Learned estimates of DFT results for materials that may not exist (not simulated directly)

Q: What does ML-HSE give for Al$_{2}$NaSSbTe$_{4}$ (space group P-1)?
A: The estimated bandgap energy is 1.92 eV.

Q: What does ML-r²SCAN with HSE06 band edges give for the fluorine self-interstitial (F$_{\mathrm{i}}$) in francium sodium scandium fluoride (Fr$_{2}$NaScF$_{6}$) (space group P2$_{1}$/c) (remark: further charges may be stable)?
A: The (+1/0) charge transition level above the VBM is 1.11 eV.